All values below are estimates from a machine-learned model of what the named method would give, not calculations or measurements. Some random noise has been added.

Modelling a single Ga atom replacing Si at an interface site in the Y/Si(111) stack (remark: an idealized interface) with estimated r2SCAN, one finds that the minimum segregation energy (interface minus semiconductor interior, at the most favourable site) is -1.55 eV.
Q: What is the estimated HSE06 neutral binding energy (referenced to the two isolated neutral defects, positive if pairing is favoured) for a complex of Sb at a site normally held by Zn and Ag at an interstitial site at nearest-neighbour separation in ZnTe? A: about 0.46 eV.
For a single Ag interstitial at the interface of SiGe(110) with an overlayer of Lu (remark: an idealized interface), estimated r2SCAN gives the segregation energy per atom (most stable interface position minus a position inside the semiconductor) as -2.6 eV.
With exchange and correlation described by estimated r2SCAN, the bulk-to-interface transfer energy (dopant energy at the best interface site minus that in the semiconductor) for the Cr/Ge(001) interface with the B-on-Ge substitution (remark: an idealized interface) is -0.9 eV.
For the PAs3V complex in germanium (remark: all defects neutral), the estimated HSE06 total cluster binding energy is about 6.0 eV.
